Surrogate-model predictions

Within ML-r²SCAN+rVV10, KPrS₂ (10-14) (R-3m) covered by Y₂C (0001) (R-3m) (remark: this method failed a lab check: work of separation) is found to have a work of separation of 0.96 J/m².
Li (110) on corundum-structured Al₂O₃ (01−12) was studied in ML-r²SCAN+rVV10 (remark: this method failed a lab check: a work of adhesion's change between two substrates), where its work of separation equals 1.22 J/m².
Within ML-r²SCAN+rVV10, GaF₃ (10-14) (R-3c) covered by Ni₃Si (110) (Pm-3m) (remark: this method failed a lab check: work of separation) is found to have a work of separation of 1.32 J/m².
Within ML-r²SCAN+rVV10, LaNi₂ (111) (Fd-3m) covered by ZrSi₂ (010) (Cmcm) is found to have a work of separation of 3.23 J/m².
Within ML-r²SCAN+rVV10, AlInP₂ (100) (P-4m2) [zincblende (110)] covered by BaMoO₃ (111) (Pm-3m) (remark: this method failed a lab check: work of separation) is found to have a work of separation of 1.86 J/m².
Within ML-r²SCAN+rVV10, Pnma YF3(111) on Fm-3m Li2Te(110) is found to have a work of separation of 1.01 J/m².
Within ML-r²SCAN+rVV10, HfO₂ (10-1) (P2₁/c) covered by Ta₂Se₃ (10-1) (P2₁/m) (remark: this method failed a lab check: work of separation) is found to have a work of separation of 0.64 J/m².
Within ML-r²SCAN+rVV10, Ti₃Al (0001) (P6₃/mmc) covered by AlTi₄N₃ (0001) (P6₃/mmc) is found to have a work of separation of 5.08 J/m².
Ho₂O₂Se (01-11) (P-3m1) covered by Pd₃Te₂ (010) (Cmcm) was studied in ML-r²SCAN+rVV10 (remark: this method failed a lab check: work of separation), where its work of separation equals 0.94 J/m².
Fm-3m TiN(100) on P63/mmc Hf(10-10) was studied in ML-r²SCAN+rVV10, where its work of separation equals 2.68 J/m².
Pm-3m CuAu3(100) on Fm-3m Au(100) was studied in ML-r²SCAN+rVV10, where its work of separation equals 3.12 J/m².
Within ML-r²SCAN+rVV10, Cmcm NiB(110) on Pnma Ru4Si3(001) is found to have a work of separation of 4.17 J/m².
Within ML-r²SCAN+rVV10, Zr₅Si₃ (10-11) (P6₃/mcm) covered by Au (110) (Fm-3m) is found to have a work of separation of 3.55 J/m².
Within ML-r²SCAN+rVV10, Sn (100) on MgTiO₃ (10−14) (remark: this method failed a lab check: a work of adhesion's change between two substrates) is found to have a work of separation of 0.48 J/m².
Within ML-r²SCAN+rVV10, SiO₂ (10-11) (P3₂21) covered by LaSn₃ (110) (Pm-3m) (remark: this method failed a lab check: work of separation) is found to have a work of separation of 2.29 J/m².
Within ML-r²SCAN+rVV10, P6/mmm NdGa2(0001) on P4/mmm FePd(101) is found to have a work of separation of 3.12 J/m².
Within ML-r²SCAN+rVV10, YN (100) (Fm-3m) covered by RbO (013) (Immm) is found to have a work of separation of 0.23 J/m².
Within ML-r²SCAN+rVV10, ScAl₃ (110) (Pm-3m) covered by PdCoO₂ (01-12) (R-3m) is found to have a work of separation of 2.84 J/m².
Na (110) on V-terminated V₃Si (001) was studied in ML-r²SCAN+rVV10 (remark: this method has passed no lab check, and failed one on pairs that react), where its work of separation equals 1.13 J/m².
Within ML-r²SCAN+rVV10, W (110) (Pm-3n) covered by Fe₃Al₂Si₄ (010) (Cmcm) is found to have a work of separation of 5.42 J/m².
Al (111) (Fm-3m) covered by Zr₅Ge₃ (10-10) (P6₃/mcm) was studied in ML-r²SCAN+rVV10, where its work of separation equals 3.17 J/m².
V₃Si (111) (Pm-3n) covered by Ni₃Sn₄ (100) (C2/m) was studied in ML-r²SCAN+rVV10, where its work of separation equals 3.73 J/m².
Si (100) (Fd-3m) covered by NiSi₂ (110) (Fm-3m) was studied in ML-r²SCAN+rVV10 (remark: this method failed a lab check: work of separation), where its work of separation equals 1.72 J/m².
Within ML-r²SCAN+rVV10, Cs₂TeBr₆ (100) (Fm-3m) covered by YSi₂ (001) (I4₁/amd) (remark: this method failed a lab check: work of separation) is found to have a work of separation of 0.24 J/m².
Within ML-r²SCAN+rVV10, Re (0001) on CaZrO₃ (001) (remark: this method failed a lab check: a work of adhesion's change between two substrates) is found to have a work of separation of 1.61 J/m².
Within ML-r²SCAN+rVV10, CuPd (110) on Ti-terminated Ti₂GaC (0001) (remark: this method has passed no lab check, and failed one on pairs that react) is found to have a work of separation of 4.73 J/m².
Within ML-r²SCAN+rVV10, HfW₂ (100) (Fd-3m) covered by YPt₂ (100) (Fd-3m) is found to have a work of separation of 5.25 J/m².
CuI (110) (F-43m) covered by Ca₃WO₆ (001) (P2₁/c) was studied in ML-r²SCAN+rVV10, where its work of separation equals 0.44 J/m².
Imma BaAg2(121) on Cmcm ZrSi2(001) was studied in ML-r²SCAN+rVV10, where its work of separation equals 1.51 J/m².
CaSnF₆ (11-20) (R-3) covered by Be₂C (111) (Fm-3m) was studied in ML-r²SCAN+rVV10, where its work of separation equals 1.04 J/m².
Within ML-r²SCAN+rVV10, Ag₂GeS₃ (110) (Cmc2₁) covered by Pt₂Ge (10-11) (P-62m) (remark: this method failed a lab check: work of separation) is found to have a work of separation of 1.57 J/m².
Pm-3m Cu3Au(100) on I4/mmm Gd2BiO2(103) was studied in ML-r²SCAN+rVV10, where its work of separation equals 1.71 J/m².